Values estimated by a neural network for materials that may not exist:

Within ML-HSE06, Cd3Al2Ge3O12 (Ia-3d) is found to have an estimated E_gap of 4.22 eV. Within ML-DD-RSH-CAM with spin-orbit coupling, cubic Ra4Bi2S5O2 (P-43m, no. 215) is found to have an estimated E_gap of 2.50 eV. hexagonal Ca4Ga8Cu21Pt3 (P63mc, no. 186) was studied in ML-HSE06, where its estimated E_gap equals 0.00 eV. Within ML-HSE06, rhombohedral Cs4LaNd2ScTe4S4 (R3m, no. 160) (remark: 4f levels left out) is found to have an estimated E_gap of 1.82 eV. CeO2 (Fm-3m) was studied in ML-HSE06, where its estimated E_gap equals 3.49 eV. rhombohedral RbRh(SO4)2 (R3m, no. 160) was studied in ML-HSE06, where its estimated E_gap equals 3.59 eV. monoclinic LiCaBrCl2 (P21/m, no. 11) was studied in ML-HSE06, where its estimated E_gap equals 6.40 eV. Within ML-HSE06, tetragonal Ni5Ga4Ge (P4/m, no. 83) is found to have an estimated E_gap of 0.00 eV. Within ML-HSE06, tetragonal CdZr3N4 (I4/mmm, no. 139) is found to have an estimated E_gap of 0.00 eV. orthorhombic K2Sn2Se3 (Pmmn, no. 59) was studied in ML-G0W0 with spin-orbit coupling, where its estimated E_gap equals 2.02 eV. rhombohedral NaPt12Cl22F29 (R-3, no. 148) was studied in ML-HSE06, where its estimated E_gap equals 2.25 eV. Within ML-HSE06, hexagonal NdSi3N9·3H2O (P-6, no. 174) (remark: 4f levels left out) is found to have an estimated E_gap of 5.35 eV. cubic LiAlO2 (Fd-3m, no. 227) was studied in ML-HSE06+D3, where its estimated E_gap equals 8.30 eV. Within ML-HSE06, triclinic AuI3 (P-1, no. 2) is found to have an estimated E_gap of 0.82 eV. Within ML-HSE06, orthorhombic Rb7Ti2TlSe6S4 (P212121, no. 19) is found to have an estimated E_gap of 2.15 eV. Within ML-HSE06, orthorhombic KBiTi2O6 (Pmn21, no. 31) is found to have an estimated E_gap of 3.89 eV. triclinic Nb2V2Te12MoS2 (P1, no. 1) was studied in ML-HSE06, where its estimated E_gap equals 0.40 eV. Within ML-HSEsol, triclinic Li7MgCd4AlIr3O16 (P1, no. 1) is found to have an estimated E_gap of 1.20 eV. Within ML-GW (G₀W₀@r²SCAN), monoclinic BaTi2O5 (C2/m, no. 12) is found to have an estimated E_gap of 3.83 eV. Dy3Sb5O12 (I-43m) was studied in ML-HSE06 (remark: 4f levels left out), where its estimated E_gap equals 4.30 eV. Within ML-HSE06, orthorhombic ordered PaTl2I3.5Br2Cl0.5 (Cmcm, no. 63) is found to have an estimated E_gap of 2.63 eV. triclinic SbAsTeO8 (P-1, no. 2) was studied in ML-HSE06, where its estimated E_gap equals 3.26 eV. tetragonal YUTl4O3F7 (P-421m, no. 113) was studied in ML-HSE06, where its estimated E_gap equals 3.42 eV. Within ML-HSE06, orthorhombic BeGa2Se4 (Pnma, no. 62) is found to have an estimated E_gap of 2.26 eV.